{"compound": "monoclinic C6H6N4", "space_group": "P2_1/c", "method": "ML-r2SCAN + spin-orbit coupling", "spin-splitting energy ΔE (CB) [meV]": 0.0}
{"compound": "monoclinic Mg2(OH)Br", "space_group": "P2_1/m", "method": "ML-r2SCAN + spin-orbit coupling", "spin-splitting energy ΔE (CB) [meV]": 0.0}
{"compound": "monoclinic B2H2BrN3Zn", "space_group": "P2_1/c", "method": "ML-r2SCAN + spin-orbit coupling", "spin-splitting energy ΔE (CB) [meV]": 0.0}
{"compound": "triclinic C14H26CdN2O14Te2", "space_group": "P-1", "method": "ML-r2SCAN + spin-orbit coupling", "spin-splitting energy ΔE (CB) [meV]": 0.0}
{"compound": "monoclinic Fe2Si2O5(OH)4", "space_group": "Cc", "method": "ML-r2SCAN + spin-orbit coupling", "spin-splitting energy ΔE (CB) [meV]": 0.1}
{"compound": "orthorhombic BaCdSiSe4", "space_group": "Ama2", "method": "ML-r2SCAN + spin-orbit coupling", "spin-splitting energy ΔE (CB) [meV]": 0.0}
{"compound": "RaZn2As2", "space_group": "I4/mmm", "method": "ML-r2SCAN + spin-orbit coupling", "spin-splitting energy ΔE (CB) [meV]": 0.0}
{"compound": "Sr3In(BO3)3", "space_group": "R-3", "method": "ML-r2SCAN + spin-orbit coupling", "spin-splitting energy ΔE (CB) [meV]": 0.0}
{"compound": "orthorhombic cadmium metaniobate", "space_group": "Pnma", "method": "ML-r2SCAN + spin-orbit coupling", "spin-splitting energy ΔE (CB) [meV]": 0.0}
{"compound": "monoclinic SrY2Si2Se8", "space_group": "Cc", "method": "ML-r2SCAN + spin-orbit coupling", "spin-splitting energy ΔE (CB) [meV]": 2.2}
{"compound": "Mg3AsN", "space_group": "P4/mbm", "method": "ML-r2SCAN + spin-orbit coupling", "spin-splitting energy ΔE (CB) [meV]": 0.0}
{"compound": "LiGeSbSe3", "space_group": "P21/m", "method": "ML-r2SCAN + spin-orbit coupling", "spin-splitting energy ΔE (CB) [meV]": 0.0}
{"compound": "AlZn6Ga3Te12", "space_group": "P1", "method": "ML-r2SCAN + spin-orbit coupling", "spin-splitting energy ΔE (CB) [meV]": 2.7}
{"compound": "triclinic Te14H10ClNO3S", "space_group": "P-1", "method": "ML-r2SCAN + spin-orbit coupling", "spin-splitting energy ΔE (CB) [meV]": 0.0}
{"compound": "rhombohedral BaSnSiO5", "space_group": "R3", "method": "ML-r2SCAN + spin-orbit coupling", "spin-splitting energy ΔE (CB) [meV]": 0.0}
{"compound": "triclinic Ra3(VO)2(PO4)4", "space_group": "P-1", "method": "ML-r2SCAN + spin-orbit coupling", "spin-splitting energy ΔE (CB) [meV]": 0.0}
{"compound": "NbZn2BiPb2O10", "space_group": "R3c", "method": "ML-r2SCAN + spin-orbit coupling", "spin-splitting energy ΔE (CB) [meV]": 0.0}
{"compound": "tetragonal Cs2Mg2BiIr", "space_group": "P4mm", "method": "ML-r2SCAN + spin-orbit coupling", "spin-splitting energy ΔE (CB) [meV]": 7.7}
{"compound": "C31H16TiF13N2", "space_group": "P1", "method": "ML-r2SCAN + spin-orbit coupling", "spin-splitting energy ΔE (CB) [meV]": 0.0}
{"compound": "monoclinic Ag2H20C28N4O11F2", "space_group": "C2/c", "method": "ML-r2SCAN + spin-orbit coupling", "spin-splitting energy ΔE (CB) [meV]": 0.0}
{"compound": "V4CdH2PtO14", "space_group": "P-1", "method": "ML-r2SCAN + spin-orbit coupling", "spin-splitting energy ΔE (CB) [meV]": 0.0}
{"compound": "monoclinic Ta3Ti3Al4Bi3O24", "space_group": "P2_1/m", "method": "ML-r2SCAN + spin-orbit coupling", "spin-splitting energy ΔE (CB) [meV]": 0.0}
{"compound": "monoclinic MgZn2TeO6", "space_group": "C2/c", "method": "ML-r2SCAN + spin-orbit coupling", "spin-splitting energy ΔE (CB) [meV]": 0.0}
{"compound": "rhombohedral MnIn6Cl8", "space_group": "R-3", "method": "ML-r2SCAN + spin-orbit coupling", "spin-splitting energy ΔE (CB) [meV]": 0.0}
{"compound": "C12H6N2O2S2", "space_group": "P21/c", "method": "ML-r2SCAN + spin-orbit coupling", "spin-splitting energy ΔE (CB) [meV]": 0.0}
{"compound": "Zr2Tl2W3O15", "space_group": "C2/m", "method": "ML-r2SCAN + spin-orbit coupling", "spin-splitting energy ΔE (CB) [meV]": 0.0}
{"compound": "C10H10Br2HgN6O2", "space_group": "P-1", "method": "ML-r2SCAN + spin-orbit coupling", "spin-splitting energy ΔE (CB) [meV]": 0.0}
{"compound": "triclinic C5H16ClN2O4PPd", "space_group": "P-1", "method": "ML-r2SCAN + spin-orbit coupling", "spin-splitting energy ΔE (CB) [meV]": 0.0}
{"compound": "monoclinic CsInAs", "space_group": "C2/m", "method": "ML-r2SCAN + spin-orbit coupling", "spin-splitting energy ΔE (CB) [meV]": 0.0}
{"compound": "SbMnO3", "space_group": "P21/c", "method": "ML-r2SCAN + spin-orbit coupling", "spin-splitting energy ΔE (CB) [meV]": 0.0}
{"compound": "CaAl2Cl8", "space_group": "P2/c", "method": "ML-r2SCAN + spin-orbit coupling", "spin-splitting energy ΔE (CB) [meV]": 0.0}
{"compound": "C10H7Cl3N2O", "space_group": "P-1", "method": "ML-r2SCAN + spin-orbit coupling", "spin-splitting energy ΔE (CB) [meV]": 0.0}